ML estimates for materials that may not exist (not simulated directly):

We ran an ML model of a dielectric-dependent hybrid + spin-orbit coupling on the SrZr0.25Ge0.75O3/KTaO3 interface (substrate: YGaO3(001)) (remark: this method failed a lab check) and found that its conduction band step from SrZr0.25Ge0.75O3 to KTaO3 is -1.24 eV.
When the La0.5Y0.5InO3/PbSnO3 interface (substrate: PbZr0.5Hf0.5O3(001)) is calculated with an ML model of a dielectric-dependent hybrid + spin-orbit coupling (remark: this method failed a lab check), the conduction band step from La0.5Y0.5InO3 to PbSnO3 is -1.23 eV.